Formula, Symmetry, System, Method, Remark, Result
c-BN(001) covered by ScSe, -, -, ML-r2SCAN meta-GGA, -, energy per unit interface area 2.6 J/m²
Mn2FeRe, Fm-3m, (100) surface, ML-r2SCAN meta-GGA, -, surface energy 2.4 J/m²
film of La(111) on Bi2O3(010), -, -, ML-r²SCAN+rVV10 with HSE06 band edges, -, n-SBH 0.8 eV
SiGe(001) covered by Cr3Ga, -, -, ML-r2SCAN meta-GGA, -, energy per unit interface area 1.4 J/m²
amorphous Mo39B38Al23, -, -, ML-r2SCAN meta-GGA, a learned potential made the glass; the modulus is about 15% above a fully relaxed glass's, Young's modulus 229 GPa
crystalline PtW on amorphous ZrO2, -, -, ML-r2SCAN meta-GGA, a learned potential made the glass; this method failed a lab check, effective work function 4.4 eV
VTe2/1L-ZrS3 contact, -, -, ML-r²SCAN+rVV10 with HSE06 band edges, this method failed a lab check, n-SBH 0.3 eV
rhombohedral Bi4Au3Ag3Si6P12, "R3m, #160", (11-20) slab, ML-r2SCAN meta-GGA, -, surface energy 0.8 J/m²
PrNiGa, Pnma, (001) surface, ML-r2SCAN meta-GGA, -, vacuum work function 2.9 eV
monoclinic IrNi2La8, "C2/m, #12", -, ML-r2SCAN meta-GGA, -, E_form -0.3 eV/atom
Zr2Ti2NbBi7O21, P3, -, ML-r2SCAN meta-GGA, -, m_h 4 mₑ
junction between ZnTe0.125Se0.875 and In0.125Ga0.875As0.875P0.125 on a (001) GaAs substrate, -, -, ML-HSE06 + spin-orbit coupling, this method failed a lab check, conduction band offset E_c(In0.125Ga0.875As0.875P0.125) − E_c(ZnSe0.875Te0.125) -0.2 eV
Os(0001)/1L-WSSe (S side down) contact, -, -, ML-r²SCAN+rVV10, -, work of separation without relaxation 1.4 J/m²
"a-Al–P–O (21.1 at.% Al, 13.5 at.% P and 65.4 at.% O)", -, -, ML-r2SCAN meta-GGA, a learned potential made the glass, predicted electronic gap counting tail states 4.6 eV
V6CrGaFeAs3, Imm2, -, ML-DFT (PBEsol), -, bulk modulus K 199 GPa
FeLu on amorphous HfO2, -, -, ML-r2SCAN meta-GGA, a learned potential made the glass, ideal work of separation with unrelaxed surfaces 3.3 J/m²
monoclinic CaMg3S4, "Cm, #8", "neutral Mg vacancy (V_{Mg}), Mg-rich", ML-r2SCAN meta-GGA, -, formation energy 6.2 eV
orthorhombic Cd3Cs2S4, "Ibam, #72", -, ML-r2SCAN meta-GGA, -, r2SCAN-calculated ε_inf 4.4
cubic SnNa8P4, "Fd-3m, #227", (111) slab, ML-r²SCAN+rVV10, -, ionization energy 2.9 eV
monoclinic Ta2MnS6, "C2/m, #12", (20-1) slab, ML-r²SCAN+rVV10, -, surface energy 0.2 J/m²
Nb2CP MAX phase, -, -, ML-r2SCAN meta-GGA, -, unscreened plasma frequency 5.2 eV
film of Ca(111) on BaO-terminated BaTiO3(001), -, -, ML-r²SCAN+rVV10 with HSE06 band edges, -, n-SBH 0.1 eV
VPt on AlN(0001), -, -, ML-r2SCAN meta-GGA, -, energy per unit interface area 2.1 J/m²
amorphous In67Mg29W4 oxide, -, -, ML-r²SCAN+rVV10, a learned potential made the glass, Young's modulus 110 GPa